Surrogate-model predictions

{"formula": "AlN", "case": "C–Zn defect pair (C_N–Zn_Al)", "xc": "ML-HSE06", "remark": "shallow levels aren't counted", "transition level above valence band (-1/-2) [eV]": 2.9}
{"formula": "InGaZnO4", "sg": "P2/m", "case": "Ba on In's site next to Ti on Zn's site, an ordered alloy", "xc": "ML-predicted HSE06", "binding energy (positive if they attract) (between neutral defects) [eV]": 2.95}
{"formula": "ZrO2", "sg": "P21/c", "case": "As migration by the interstitial mechanism, monoclinic, charge +1", "xc": "ML-HSE06", "migration barrier [eV]": 2.66}
{"formula": "baddeleyite-type HfO2", "case": "pair made of a Mn interstitial and a vanadium interstitial", "xc": "ML-estimated HSE06", "binding energy (positive if they attract) (Mn_i(0) + vanadium_i(0) → Mn_i–vanadium_i(0)) [eV]": 0.76}
{"formula": "GaP", "case": "Ga-vacancy-assisted migration of Ga-site La, 3- charge state", "xc": "ML-estimated r2SCAN", "migration barrier [eV]": 2.5}
{"formula": "Ge", "case": "In–Be defect pair (In_Ge–Be_i)", "xc": "ML-estimated HSE06", "binding energy (positive if they attract) (between neutral defects) [eV]": 0.88}
{"formula": "MgO", "sg": "Fm-3m", "case": "Al on Mg's site next to Zn on Mg's site", "xc": "ML-estimated HSE06", "remark": "shallow levels aren't counted", "transition level above valence band (0/-1) [eV]": 6.43}
{"formula": "YF3", "sg": "Pnma", "case": "Au_i diffusion, orthorhombic, 1+ charge state", "xc": "ML-r2SCAN", "migration barrier [eV]": 1.18}
{"formula": "ZrSiO4", "sg": "I41/amd", "case": "Se on O's site next to Zn on Si's site", "xc": "ML-estimated HSE06", "remark": "shallow levels aren't counted", "transition level above valence band (-1/-2) [eV]": 2.78}
{"formula": "2H-WS2", "sg": "P63/mmc", "case": "Ba–Zn defect pair (Ba_W–Zn_W)", "xc": "ML-predicted HSE06", "remark": "shallow levels aren't counted", "transition level above valence band (-2/-3) [eV]": 1.31}
{"formula": "ZrHfO4", "sg": "Pc", "case": "C–Cu defect pair (C_O–Cu_Zr), chemically ordered alloy", "xc": "estimated HSE06", "remark": "shallow levels aren't counted", "transition level above valence band (+1/0) [eV]": 3.5}
{"formula": "wurtzite BeO", "case": "Cd–H defect pair (Cd_Be–H_i)", "xc": "ML-HSE06", "binding energy (positive if they attract) (Cd_Be(-2) + H_i(-1) → Cd_Be–H_i(-3)) [eV]": -0.33}
{"formula": "θ-Al2O3", "sg": "C2/m", "case": "C–Fe defect pair (C_O–Fe_i)", "xc": "ML-estimated HSE06", "binding energy (positive if they attract) (C_O(-2) + Fe_i(0) → C_O–Fe_i(-2)) [eV]": 0.76}
{"formula": "Cu2O", "sg": "Pn-3m", "case": "Al_i diffusion, cuprite, 3+ charge state", "xc": "ML-predicted r2SCAN", "migration barrier [eV]": 0.7}
{"formula": "zincblende SiGe", "case": "Sn–Cr defect pair (Sn_Si–Cr_i), chemically ordered alloy", "xc": "estimated HSE06", "binding energy (positive if they attract) (Sn_Si(0) + Cr_i(+2) → Sn_Si–Cr_i(+2)) [eV]": 0.09}
{"formula": "C", "sg": "Fd-3m", "case": "Li–Na defect pair (Li_i–Na_i)", "xc": "surrogate HSE06", "binding energy (positive if they attract) (Fermi level at the valence band's top) [eV]": -0.59}
{"formula": "Si", "case": "C–Mn defect pair (C_Si–Mn_i)", "xc": "surrogate HSE06", "remark": "shallow levels aren't counted", "transition level above valence band (+2/+1) [eV]": 0.25}
{"formula": "TiO2", "sg": "P42/mnm", "case": "Zr migration by the interstitial mechanism, rutile, charge +2", "xc": "surrogate r2SCAN", "migration barrier [eV]": 1.71}
{"formula": "Y2O3", "sg": "Ia-3", "case": "B migration by the interstitial mechanism, bixbyite, charge +1", "xc": "ML-HSE06", "migration barrier [eV]": 1.49}
{"formula": "beta-Ga2O3", "sg": "C2/m", "case": "Cu–Na defect pair (Cu_i–Na_i)", "xc": "ML-HSE06", "binding energy (positive if they attract) (Fermi level at the host's own trapped hole's level) [eV]": -0.57}
{"formula": "CaF2", "sg": "Fm-3m", "case": "Ca on F's site next to W on Ca's site", "xc": "estimated HSE06", "binding energy (positive if they attract) (Ca_F(+1) + W_Ca(+2) → Ca_F–W_Ca(+3)) [eV]": 0.61}
{"formula": "GaN", "case": "Co–Na defect pair (Co_i–Na_i)", "xc": "estimated HSE06", "remark": "shallow levels aren't counted", "transition level above valence band (+2/0) [eV]": 3.14}
{"formula": "β-Si3N4", "case": "Na–Fe defect pair (Na_Si–Fe_i)", "xc": "ML-estimated HSE06", "binding energy (positive if they attract) (Na_Si(0) + Fe_i(+2) → Na_Si–Fe_i(+2)) [eV]": 2.83}
{"formula": "bixbyite In2O3", "case": "Ge–Li defect pair (Ge_In–Li_In)", "xc": "ML-HSE06", "remark": "shallow levels aren't counted", "transition level above valence band (+1/0) [eV]": 0.79}
{"formula": "α-quartz SiO2", "sg": "P3221", "case": "C–Li defect pair (C_O–Li_i)", "xc": "surrogate HSE06", "binding energy (positive if they attract) (C_O(+2) + Li_i(+1) → C_O–Li_i(+3)) [eV]": -1.64}
{"formula": "Pt", "case": "Pt-vacancy-assisted migration of Pt-site I", "xc": "ML-r2SCAN", "migration barrier [eV]": 1.42}
{"formula": "rutile SnO2", "sg": "P42/mnm", "case": "Li–Sn defect pair (Li_i–Sn_i)", "xc": "ML-estimated HSE06", "binding energy (positive if they attract) (Li_i(+1) + Sn_i(+2) → Li_i–Sn_i(+3)) [eV]": -0.42}
{"formula": "4H-SiC", "case": "B–F defect pair (B_C–F_i)", "xc": "surrogate HSE06", "binding energy (positive if they attract) (B_C(-1) + F_i(+1) → B_C–F_i(0)) [eV]": 1.9}
{"formula": "h-BN", "case": "Ag–K defect pair (Ag_B–K_i)", "xc": "surrogate HSE06", "remark": "shallow levels aren't counted", "transition level above valence band (+1/0) [eV]": 0.85}
{"formula": "Si2N2O", "sg": "Cmc21", "case": "C migration by the interstitial mechanism, orthorhombic, charge 0", "xc": "ML-predicted HSE06", "migration barrier [eV]": 1.93}
{"formula": "ZnO", "case": "Te–C defect pair (Te_O–C_i)", "xc": "ML-HSE06", "remark": "shallow levels aren't counted", "transition level above valence band (+2/+1) [eV]": 1.22}
{"formula": "tetragonal SrTiO3", "sg": "I4/mcm", "case": "Ca on Sr's site next to Na on Sr's site", "xc": "estimated HSE06", "binding energy (positive if they attract) (between neutral defects) [eV]": -0.18}